Machine-learning estimates, not calculations

1. hafnon, HfSiO4, complex of Mn at a Hf site and a missing Si atom: estimated HSE06 (remark: shallow levels aren't counted) -5/-6 charge-state transition energy above the VBM 5.02 eV
2. wurtzite BeO, Ge on Be's site next to a vacancy of Be: ML-predicted HSE06 (remark: shallow levels aren't counted) ε(0/-2) above the valence band maximum 6.34 eV
3. c-In2O3, extra K atom between lattice sites next to a vacancy left by a missing O atom: estimated HSE06 (remark: shallow levels aren't counted) thermodynamic charge transition level (+3/+2) from the valence band 2.24 eV
4. hexagonal La2O3, S on O's site next to a vacancy of O: ML-predicted HSE06 (remark: shallow levels aren't counted) -2/-3 level relative to the VBM 5.3 eV
5. C [Fd-3m], nearest-neighbor pair of As on the C site and an Ag_C substitution: estimated HSE06 (remark: shallow levels aren't counted) transition level above valence band (0/-1) 2.81 eV
6. 2H-MoS2 [P63/mmc], P_S-Zr_Mo pair: surrogate HSE06 (remark: shallow levels aren't counted) transition level above valence band (0/-1) 0.1 eV
7. polar orthorhombic HfO2, nearest-neighbor pair of a Zr_Hf substitution and tungsten on the hafnium site: ML-predicted HSE06 (remark: shallow levels aren't counted) -3/-4 level relative to the VBM 5.4 eV
8. rhombohedral LaAlO3 [R-3c], Mg on La's site next to Zn on Al's site: ML-HSE06 (remark: shallow levels aren't counted) thermodynamic charge transition level (+2/+1) from the valence band 0.18 eV
9. 3C-SiC, Be on Si's site next to Sn on C's site: ML-estimated HSE06 (remark: shallow levels aren't counted) energy of the 0/-1 transition above the valence band top 1.65 eV
10. zinc-blende CdTe [F-43m], complex of carbon on the cadmium site and sodium substituting for cadmium: estimated HSE06 (remark: shallow levels aren't counted) transition level for +1/-1 relative to the VBM 1.16 eV
11. zinc-blende GaAs, carbon substituting for gallium next to lithium in place of one gallium atom: ML-HSE06 (remark: shallow levels aren't counted) transition level above valence band (0/-1) 0.14 eV
12. rutile SnO2 [P42/mnm], Al_Sn-La_Sn pair: ML-predicted HSE06 (remark: shallow levels aren't counted) transition level for +1/0 relative to the VBM 0.47 eV
13. wurtzite GaN, P atom occupying a Ga site next to Sn in place of one Ga atom: ML-predicted HSE06 (remark: shallow levels aren't counted) ε(+3/+1) above the valence band maximum 2.35 eV
14. diamond-cubic Ge [Fd-3m], first-neighbour pair formed by S on the Ge sublattice and one Li atom in an interstitial position: ML-estimated HSE06 (remark: shallow levels aren't counted) +1/-1 level relative to the VBM 0.73 eV
15. zircon-type ZrSiO4, Be at a site normally held by Zr with substitutional Mg on the Zr site as its nearest neighbour: ML-predicted HSE06 (remark: shallow levels aren't counted) -1/-2 charge-state transition energy above the VBM 1.43 eV
16. cubic BN, silver replacing a boron atom paired with a vacancy on the nitrogen site: ML-predicted HSE06 (remark: shallow levels aren't counted) transition level above valence band (+2/+1) 0.69 eV